Predictions of a model fitted to DFT for real and hypothetical materials (not simulated directly):

With ML-r2SCAN with HSE06's shift, we obtain for amorphous Ni51Y41Si8 oxynitride with 29% N (remark: a learned potential made the glass; this method failed a lab check) a predicted Tauc gap of 3.34 eV.